ML estimates for possibly hypothetical materials (not simulated directly).

C₇H₇BrV₂O (P1̄, #2) by ML-r²SCAN+rVV10 → hole mass 19.1 m₀
CaPd(SeS₃)₂ (C2/c, #15) by ML-r2SCAN meta-GGA → hole mass 1.70 m₀
ordered Cs₀.₈Rb₀.₂Br (Immm, #71) by ML-r²SCAN+rVV10 → hole mass 3.09 m₀
ordered Ba₀.₅Sr₀.₅CeO₃ (P2₁/m, #11) by ML-r2SCAN meta-GGA → hole mass 2.42 m₀
ordered BeSe₀.₅S₀.₅ (I4̄2d, #122) by ML-r2SCAN meta-GGA → hole mass 0.67 m₀
Sr2FeCr2O8·2H2O (P-1) by ML-r²SCAN+U → hole mass 17.2 m₀
gold iron oxide AuFeO₂ (R3̄m, #166) by ML-r2SCAN meta-GGA → hole mass 0.77 m₀
rubidium lanthanum neptunium oxide Rb₃La₃NpO₈ (I4/mmm, #139) by ML-r²SCAN+rVV10 → hole mass 17.5 m₀
RbLi2GdCl6 (P2) by ML-r²SCAN+rVV10 → hole mass 5.4 m₀
lanthanum vanadium oxide LaVO₄ (Pnc2, #30) by ML-r2SCAN meta-GGA → hole mass 3.7 m₀
Rb2MnI4 (I4/mmm) by ML-r²SCAN+U+rVV10 → hole mass 2.02 m₀
ordered BeSi₁.₅Ge₀.₅N₂ (P2₁, #4) by an ML model of a calculation of effective masses (r²SCAN on HSE06's structure, without spin-orbit coupling) → avg. mh* 0.61 m₀
rubidium silver phosphide Rb₃Ag₃P₂ (R3̄m, #166) by ML-r2SCAN meta-GGA → hole mass 1.30 m₀
Rb5CsCl6 (C2/m) by ML-r2SCAN meta-GGA → hole mass 5.5 m₀
K₂AgZn(SCN)₅ (Pmn2₁, #31) by ML-r2SCAN meta-GGA → hole mass 4.1 m₀
cesium manganese bromide Cs₃MnBr₅ (I4/mcm, #140) by ML-r²SCAN+U+rVV10 → hole mass 5.2 m₀